# Output of a DFT surrogate for known or invented materials

[ML-DFT-r2SCAN] O7 Pa2 Sr2 [Fd-3m, cubic], (100) slab, from the bulk band edges: ionization potential = 3.92 eV
[ML-DFT-r2SCAN] a-SiO2/a-HfO2 interface with La–Zr oxide interlayer (cation ratio 50:50, total cation dose 3.6×10¹⁴ cm⁻²) (remark: a learned potential made the glass; this method failed a lab check; the HfO2 is largely crystalline): threshold shift = -0.400 V